According to ML-r2SCAN+rVV10 with HSE06 band edges, a Fm-3m TiN(100) contact on Pbam PbZrO3(100) (remark: this method failed a lab check) has an electron barrier of 1.16 eV.